Output of a DFT surrogate for real and hypothetical materials

## CuNi₂Ir in P4/mmm
ML-DFT-r2SCAN results
ratio of absorption cross-section to particle volume for a small sphere suspended in water at wavelengths of 700 to 1350 nm: 2.55 μm²/μm³

## CaMg₃Pd₂ in P6/mmm
ML-DFT-r2SCAN results
ratio of absorption cross-section to particle volume for a small sphere suspended in water at wavelengths of 700 to 1350 nm: 2.77 μm²/μm³

## Sr6Zn4Cu3Ru2 in P1
ML-DFT-r2SCAN results
ratio of absorption cross-section to particle volume for a small sphere suspended in water at wavelengths of 700 to 1350 nm: 6.49 μm²/μm³

## CaIn2Si2 in P-3m1
ML-DFT-r2SCAN results
ratio of absorption cross-section to particle volume for a small sphere suspended in water at wavelengths of 700 to 1350 nm: 1.56 μm²/μm³

## Sc3Mg4Au4 in Immm
ML-DFT-r2SCAN results
ratio of absorption cross-section to particle volume for a small sphere suspended in water at wavelengths of 700 to 1350 nm: 4.64 μm²/μm³

## ZrY₆Sn in P4/mmm
ML-DFT-r2SCAN results
ratio of absorption cross-section to particle volume for a small sphere suspended in water at wavelengths of 700 to 1350 nm: 5.44 μm²/μm³

## Ca2Au2Si in Fdd2
ML-DFT-r2SCAN results
ratio of absorption cross-section to particle volume for a small sphere suspended in water at wavelengths of 700 to 1350 nm: 5.11 μm²/μm³

## SrLa₂Pd₄As₄ in Pmmm
ML-DFT-r2SCAN results
ratio of absorption cross-section to particle volume for a small sphere suspended in water at wavelengths of 700 to 1350 nm: 6.38 μm²/μm³

## ScPt₂Cu in P4/mmm
ML-DFT-r2SCAN results
ratio of absorption cross-section to particle volume for a small sphere suspended in water at wavelengths of 700 to 1350 nm: 2.14 μm²/μm³

## TiPd3 in Pm-3m
ML-DFT-r2SCAN results
ratio of absorption cross-section to particle volume for a small sphere suspended in water at wavelengths of 700 to 1350 nm: 1.81 μm²/μm³

## Y₂NiPt in Fm3̄m
ML-DFT-r2SCAN results
ratio of absorption cross-section to particle volume for a small sphere suspended in water at wavelengths of 700 to 1350 nm: 8.60 μm²/μm³

## Nb₃BAs in Cmcm
ML-DFT-r2SCAN results
ratio of absorption cross-section to particle volume for a small sphere suspended in water at wavelengths of 700 to 1350 nm: 4.64 μm²/μm³

## CaIn₂Te₆Pb₂Au in Cmcm
ML-DFT-r2SCAN results
ratio of absorption cross-section to particle volume for a small sphere suspended in water at wavelengths of 700 to 1350 nm: 3.37 μm²/μm³

## La₂Rh₃Ti in R3̄m
ML-DFT-r2SCAN results
ratio of absorption cross-section to particle volume for a small sphere suspended in water at wavelengths of 700 to 1350 nm: 4.35 μm²/μm³

## Zr₂RhAs₆ in C2/m
ML-DFT-r2SCAN results
ratio of absorption cross-section to particle volume for a small sphere suspended in water at wavelengths of 700 to 1350 nm: 4.26 μm²/μm³

## GaPt₅As in P4/mmm
ML-DFT-r2SCAN results
ratio of absorption cross-section to particle volume for a small sphere suspended in water at wavelengths of 700 to 1350 nm: 2.16 μm²/μm³